Within ML-r2SCAN with HSE06 band edges, PdSn4 on Si(110) (remark: this method failed a lab check) is found to have an electron Schottky barrier of 0.70 eV.
Within ML-r2SCAN, ZrNb2Mo (space group Immm) is found to have an electrical resistivity at 300 K of 21.4 μΩ-cm.
the KTaO3/PbHfO3 heterojunction, coherently strained to (001)-oriented KTaO3 was studied in an ML model of a dielectric-dependent hybrid with spin–orbit coupling (remark: this method failed a lab check), where its valence band offset (KTaO3 relative to PbHfO3) equals -0.88 eV.
trigonal CoRu34O2 (space group P-3m1) was studied in ML-HSE06, where its predicted VBM–CBM gap equals 0.00 eV.
trigonal Mg4Ni7Sn6Pt3 (space group P-3m1) was studied in ML-r2SCAN+rVV10, where its predicted VBM–CBM gap equals 0.00 eV.
Within ML-HSE06, the (101) surface of HfTiO4 (space group I41/a) (from the bulk band edges) is found to have an ionization energy of 7.09 eV.
Within ML-r2SCAN+rVV10, Sb (0001)/NiSi2 (110) (remark: this method failed a lab check) is found to have a work of separation of 0.74 J/m2.
the 1L WSi2N4/Sb (0001) interface was studied in ML-r2SCAN+rVV10 with HSE06 band edges (remark: this method failed a lab check), where its electron Schottky barrier equals 1.22 eV.
Within ML-HSE06, a carbon-on-nitrogen substitution (C_N) in orthorhombic Ba5Si2N6 (space group P2_12_12_1) (remark: further charges may be stable) is found to have a trap level Et − Ev (0/1-) of 1.36 eV.
Within ML-r2SCAN, Ca4Sb6HPd15Pb (space group P-62m) is found to have a bulk modulus K of 107 GPa.
Within ML-HSE06 with spin–orbit coupling, the In0.375Ga0.625As0.8125Sb0.1875/Al0.5625Ga0.4375As0.25Sb0.75 heterojunction, coherently strained to (110)-oriented In0.49Ga0.51As (remark: this method failed a lab check) is found to have a valence band offset (In0.375Ga0.625As0.8125Sb0.1875 relative to Al0.5625Ga0.4375As0.25Sb0.75) of -0.22 eV.
Within ML-r2SCAN+rVV10, trigonal Ti2TaSe6 (space group P-31m) is found to have a bulk modulus K of 38.7 GPa.
Within ML-r2SCAN+rVV10 with HSE06 band edges, Fm-3m HfN(100) on F-43m GaP(110) (remark: this method failed a lab check) is found to have an electron Schottky barrier of 1.48 eV.
the In0.375Al0.625As0.1875P0.8125/Al0.25Ga0.75As0.875P0.125 heterojunction, coherently strained to (001)-oriented AlAs was studied in ML-HSE06 with spin–orbit coupling (remark: this method failed a lab check), where its valence band offset (In0.375Al0.625As0.1875P0.8125 relative to Al0.25Ga0.75As0.875P0.125) equals -0.52 eV.
O vacancy in RbInMo2O8 (space group Pnma) was studied in ML-DD-RSH-CAM (remark: further charges may be stable), where its trap level Et − Ev (1+/0) equals 5.48 eV.
The (0001) surface of Mg5B2 (space group R-3m) was studied in ML-r2SCAN, where its vacuum work function equals 3.96 eV.
Within ML-r2SCAN, Mg3Al3N5 (space group R3m) is found to have a hole effective mass of 2.47 m0.
monoclinic Ag2In2GeS6 (space group Cc) was studied in ML-r2SCAN+rVV10, where its predicted VBM–CBM gap equals 1.36 eV.
Within ML-r2SCAN+rVV10, the (21-34) surface plane of rhombohedral Ca3MoO6 (space group R-3) is found to have an ionization energy of 4.60 eV.
Within ML-r2SCAN+rVV10, amorphous Nb76Mg17Al7 oxide (remark: a learned potential made the glass) is found to have a Young's modulus of elasticity of 78 GPa.
bilayer La2GeBr2 (space group 166) was studied in ML-r2SCAN+rVV10 (remark: this method failed a lab check), where its work of separation equals 0.204 J/m2.
Within ML-r2SCAN, tetragonal Ca3Ti2O7 (space group I4/mmm) is found to have an ε_elec from r2SCAN of 4.97.
Within ML-r2SCAN+rVV10, amorphous Hf62Ta22Si9La7 oxide (remark: a learned potential made the glass) is found to have a Young's modulus of elasticity of 121 GPa.
Within ML-r2SCAN, a neutral vacancy on the nitrogen sublattice (V_N) in orthorhombic Sc4GaN2 (space group Cmcm) (nitrogen-rich environment) is found to have an E_form of 4.79 eV.